According to ML-r²SCAN with HSE06's shift, glassy Ta47In26Se27 (remark: a learned potential made the glass; this method failed a lab check) has a predicted Tauc bandgap E_g of 1.9 eV.
According to ML-DFT (r2SCAN), the (001) facet of Ca1 Ga2 Pt2 (space group I4/mmm) has a work function of 2.7 eV.
At the ML-DFT (r2SCAN) level, amorphous Si49H33Ta18 at 2.247 g/cm³ (remark: a learned potential made the glass) shows an ε_s of 16.
According to ML-DFT (r2SCAN), In1 Ni2 Sr6 (space group Immm) has a B_0 of 23 GPa.